Learned estimates of DFT results for real and hypothetical materials:

LiMg4Fe2H13 (P6_3/mmc, #194); ML-HSE06; electronic permittivity: 3.99
GeH4Co(HCO2)F2 (C2/c, #15); ML-HSE06; electronic permittivity: 2.56
NiHfF6 (Fm-3m, #225); ML-HSE06; electronic permittivity: 2.06
As2SeS2 (P2_1/c, #14); ML-r²SCAN and r²SCAN+rVV10; electronic permittivity: 8.5
Ba12Sb6Te3S2O36 (P2_1/c, #14); ML-r2SCAN; electronic permittivity: 3.85
Mg2ZnHgTe2Se2 (I-42d, #122); ML-r²SCAN and r²SCAN+rVV10; electronic permittivity: 6.50
K3TmSi2O7 (P6_3/mcm, #193); ML-HSE06; electronic permittivity: 2.59
Na2ZrSe3 (C2/m, #12); ML-r2SCAN; electronic permittivity: 6.52
KRbZnAs2Cl2O4 (Cmce, #64); ML-HSE06; electronic permittivity: 2.77
Li5Lu2Te2IBr6 (Cc, #9); ML-r2SCAN; electronic permittivity: 3.75
Li2Zn2O3 (P2_1/c, #14); ML-r2SCAN; electronic permittivity by r2SCAN: 3.63
BaY2O4 (Cmcm); ML-HSE06; electronic permittivity: 3.74
KTlCO3 (P-3m1, #164); ML-r²SCAN and r²SCAN+rVV10; electronic permittivity: 3.18
LaAgSn2O6 (R32, #155); ML-r2SCAN; electronic permittivity by r2SCAN: 4.49
Sr6Li12Co5Pd3O23 (Pmn21); ML-HSE06; electronic permittivity: 4.09
In2VTe4 (P-3m1, #164); ML-HSE06; electronic permittivity: 8.2
SrMgIn2O5 (Pbam, #55); ML-HSE06; electronic permittivity: 3.76
BaRa4Sn5O15 (P4/mmm, #123); ML-HSE06; electronic permittivity: 4.23
K3CsBe2F8 (R3, #146); ML-r²SCAN0; electronic permittivity: 1.88
Sr2ZnAsP (Cmc2_1, #36); ML-r2SCAN; electronic permittivity by r2SCAN: 8.6
HfSi5N8 (C2/m, #12); ML-r2SCAN; electronic permittivity by r2SCAN: 4.85
Sm2CuGe4O12 (P-1); ML-r²SCAN and HSE06; electronic permittivity: 3.19
CaMnCr2As4O14 (C2/m); ML-r²SCAN+U and HSE06; electronic permittivity: 3.38
LaTiNbO6 (P312, #149); ML-r2SCAN; electronic permittivity: 4.77
Li4ZnBeO4 (I-42m, #121); ML-r2SCAN; electronic permittivity: 3.10
FeLaWO6 (P3, #143); ML-r2SCAN; electronic permittivity by r2SCAN: 5.29
KAs4O6F (P6/mmm); ML-r²SCAN and r²SCAN+rVV10; electronic permittivity: 3.23
BaZrMnSnO6 (Cm, #8); ML-HSE06; electronic permittivity: 4.05
YB12H12 (C2/c); ML-HSE06; electronic permittivity: 3.63
Sr3CaTe4 (Cmmm, #65); ML-r2SCAN; electronic permittivity by r2SCAN: 5.45
Sr6Mg7F26 (Immm, #71); ML-HSE06; electronic permittivity: 2.05
Ba5Sr2ZrI4O7 (P-1, #2); ML-r2SCAN; electronic permittivity by r2SCAN: 3.79